Values estimated by a neural network for known or invented materials.

ML-r2SCAN+rVV10 with HSE06 band edges run on interface between Ni(111) and NaF(001) finished: electron barrier height = 4.02 eV